# Output of a DFT surrogate (not calculations)

With ML-r2SCAN+rVV10, we obtain for a neutral vacancy on the Se sublattice (V_Se) in triclinic Au3Ge4IrSe4 in P1, No. 1 (Se-rich) a formation energy of 2.1 eV.
Calculations on a neutral vacancy on the In sublattice (V_In) in tetragonal In5N4O3Zr15 in P4/mmm, No. 123 (In-rich) with ML-r2SCAN yield a formation energy of 2.5 eV.
With ML-r2SCAN+rVV10, we obtain for a neutral vacancy on the Bi sublattice (V_Bi) in cubic BiLa4Se3 in Pm-3m, No. 221 (Bi-rich) a formation energy of 3.5 eV.
Calculations on a neutral Fe vacancy in Hf4Fe4Si7 in I4/mmm (Fe-rich) with ML-r2SCAN yield a formation energy of 1.7 eV.
With ML-r2SCAN, we obtain for a neutral vacancy on the Ti sublattice (V_Ti) in cubic TiC (titanium carbide) in Fm-3m, No. 225 (Ti-rich) a formation energy of 8.1 eV.
Calculations on a neutral vacancy on the O sublattice (V_O) in orthorhombic Ag3NaO2 in Ibam, No. 72 (O-rich) with ML-r2SCAN yield a formation energy of 2.1 eV.
With ML-r2SCAN, we obtain for a neutral Y vacancy in YCoIn2 in Cmcm (Y-rich) a formation energy of 2.6 eV.
With ML-r2SCAN, we obtain for a neutral vacancy on the O sublattice (V_O) in rhombohedral Ca4O6Ti in R-3c, No. 167 (O-rich) a formation energy of 6.6 eV.
Calculations on a neutral vacancy on the S sublattice (V_S) in triclinic LiRuS2 in P-1, No. 2 (S-rich) with ML-r2SCAN yield a formation energy of 2.5 eV.
With ML-r2SCAN, we obtain for a neutral vacancy on the N sublattice (V_N) in monoclinic Al2N4SiZn in Pc, No. 7 (N-rich) a formation energy of 5.7 eV.
Calculations on a neutral vacancy on the Al sublattice (V_Al) in monoclinic CaAl2O4 (monocalcium aluminate) in P2_1, No. 4 (Al-rich) with ML-r2SCAN yield a formation energy of 12.3 eV.
Calculations on a neutral vacancy on the O sublattice (V_O) in monoclinic HfO6Si2 in C2/c, No. 15 (O-rich) with ML-r2SCAN yield a formation energy of 5.8 eV.
With ML-r2SCAN, we obtain for a neutral B vacancy in CaCuB3 in P21/m (B-rich) a formation energy of 2.0 eV.
Calculations on a neutral Te vacancy in PrInGeTe3 in P-62m (Te-rich) with ML-r2SCAN+rVV10 yield a formation energy of 2.3 eV.
With ML-r2SCAN, we obtain for a neutral O vacancy in C6H6IKO4S in P21/c (O-rich) a formation energy of 2.4 eV.
Calculations on a neutral vacancy on the Si sublattice (V_Si) in orthorhombic SiTaZn in Pnma, No. 62 (Si-rich) with ML-r2SCAN yield a formation energy of 1.5 eV.